Within ML-HSE, the (001) face of triclinic iron tetraphosphide (space group P-1) (from the bulk band edges) is found to have an E_vac − E_VBM of 5.9 eV.
Within ML-HSE, the (10-1) face of monoclinic bismuth(III) oxide (space group C2/m) (from the bulk band edges) is found to have an E_vac − E_VBM of 5.4 eV.
Within ML-HSE, the (211) face of tetragonal MgS2Zn (space group I-42d) (from the bulk band edges) is found to have an E_vac − E_VBM of 7.1 eV.
Within ML-HSE, the (111) face of orthorhombic tritin tetroxide (space group Pbcn) (from the bulk band edges) is found to have an E_vac − E_VBM of 5.3 eV.
The (112) face of monoclinic K3N7O9P4 (space group C2/m) (from the bulk band edges) was studied in ML-r²SCAN, where its E_vac − E_VBM equals 6.6 eV.
Within ML-HSE, the (010) face of monoclinic CaMg3N6V2 (space group C2/c) (from the bulk band edges) is found to have an E_vac − E_VBM of 4.5 eV.
The (1-12) face of triclinic B4DyO12Sc3 (space group P-1) (from the bulk band edges) was studied in ML-r²SCAN (remark: 4f levels left out), where its E_vac − E_VBM equals 7.3 eV.
The (113) face of triclinic InTe3 (space group P1) (from the bulk band edges) was studied in ML-r²SCAN, where its E_vac − E_VBM equals 5.2 eV.
Within ML-HSE, the (110) face of monoclinic ferric vanadate (space group C2/m) (from the bulk band edges) is found to have an E_vac − E_VBM of 7.8 eV.
The (110) face of monoclinic BrCa4PSe2 (space group P2/m) (from the bulk band edges) was studied in ML-r²SCAN+rVV10, where its E_vac − E_VBM equals 4.2 eV.
Within ML-HSE, the (101) face of triclinic nickel molybdate (space group P-1) (from the bulk band edges) is found to have an E_vac − E_VBM of 8.3 eV.
Within ML-HSE, the (10-10) surface of CaMg2WO6 (space group R3) (from the bulk band edges) is found to have an E_vac − E_VBM of 6.7 eV.
Within ML-r²SCAN+rVV10, the (10-11) surface of SrCa2Te3 (space group P-3m1) (from the bulk band edges) is found to have an E_vac − E_VBM of 4.6 eV.
Within ML-HSE, the (001) face of monoclinic F3NSr3 (space group P21/m) (from the bulk band edges) is found to have an E_vac − E_VBM of 3.3 eV.
The (201) face of tetragonal In3NaP2Se2 (space group P-4m2) (from the bulk band edges) was studied in ML-HSE, where its E_vac − E_VBM equals 5.5 eV.
The (111) face of monoclinic KNaO4Sb2 (space group C2) (from the bulk band edges) was studied in ML-HSE, where its E_vac − E_VBM equals 4.9 eV.
The (10-11) surface of Ta2Cu9BiTe9S3 (space group P6222) (from the bulk band edges) was studied in ML-HSE, where its E_vac − E_VBM equals 5.0 eV.
Within ML-HSE, the (10-1) face of triclinic Au7F48HgSb7Tc (space group P-1) (from the bulk band edges) is found to have an E_vac − E_VBM of 8.7 eV.
The (201) face of monoclinic I6TiZr (space group C2/m) (from the bulk band edges) was studied in ML-r²SCAN+U+rVV10, where its E_vac − E_VBM equals 5.4 eV.
Within ML-r²SCAN+U, the (0001) surface of CaRuF6 (space group R-3) (from the bulk band edges) is found to have an E_vac − E_VBM of 7.4 eV.
The (110) face of orthorhombic AlGaO4Zn (space group Imma) (from the bulk band edges) was studied in ML-r²SCAN, where its E_vac − E_VBM equals 6.8 eV.
Within ML-HSE, the (150) surface of LiAlF4 (space group Cmmm) (from the bulk band edges) is found to have an E_vac − E_VBM of 11.3 eV.
The (0001) face of hexagonal MgO9Ra3Sb2 (space group P63/mmc) (from the bulk band edges) was studied in ML-HSE, where its E_vac − E_VBM equals 5.4 eV.
Within ML-r²SCAN+rVV10, the (10-14) face of rhombohedral LuRbS2 (space group R-3m) (from the bulk band edges) is found to have an E_vac − E_VBM of 4.7 eV.